trigonal Al2ScMg (space group P3, trigonal) was studied in ML-r²SCAN, where its figure of merit ρ0λ equals 21 ×10⁻¹⁶ Ω m².

Within ML-r²SCAN+rVV10, a-(Al0.94Bi0.06)2O3 (remark: a learned potential made the glass) is found to have a mean cation coordination number of 4.7.

Within ML-r²SCAN, tetragonal VTi2ScC4 (space group I4/mmm, tetragonal) is found to have a lowest-energy plasmon of 14 eV.

the mullite-type Bi2Al4O9(010)/hexagonal MoSe2(0001) heterojunction was studied in ML-r²SCAN+rVV10 with HSE06 band edges, where its CBO (Bi2Al4O9 relative to MoSe2) equals 1.4 eV.

tetragonal Pt4PdSc5 (space group P4/mmm, tetragonal) was studied in ML-r²SCAN, where its maximum plasma energy ħω_p equals 6.8 eV.

Within ML-r²SCAN with HSE06 band edges, an interstitial H atom in monoclinic Be2MgS3 (space group Cc, monoclinic) (in the growth that favours it most) (remark: further charges may be stable) is found to have an energy of formation for net charge -1 with the electron chemical potential at the VBM of 4.5 eV.

Within ML-r²SCAN+rVV10 and r²SCAN, rhombohedral Ba2SbBr (space group R-3m, rhombohedral) is found to have an average energy of the polar longitudinal-optic modes of 16 meV.

Within ML-r²SCAN, monoclinic Cu11NiHf (space group C2/m, monoclinic) is found to have an elastic stiffness constant C33 of 245 GPa.

ScNi3Al9 (space group R32) was studied in ML-r²SCAN, where its shear wave velocity equals 4.8 km s⁻¹.

Within ML-r²SCAN+U, Ni7Ga2O10 (space group P1) is found to have an electron effective mass mn* (density of states) of 0.4 m_0.

tetragonal Ga4Ir3CoY2 (space group P-4m2, tetragonal) was studied in ML-r²SCAN, where its mass density equals 10 g/cm^3.

Within ML-r²SCAN, Hf8SiGe7Pd8O40 (space group C2/c) is found to have a mass density of 7.9 g/cm^3.